| formula | functional | remark | band offset VBM(β-Al0.75Ga1.25O3) − VBM(β-Al1.25Ga0.75O3) [eV] |
|---|---|---|---|
| β-Ga1.25Al0.75O3/β-Ga0.75Al1.25O3 heterojunction, (001) orientation, at the in-plane lattice constant of β-Sc2O3 | an ML model of a dielectric-dependent hybrid + spin-orbit coupling | this method failed a lab check | 0.1 |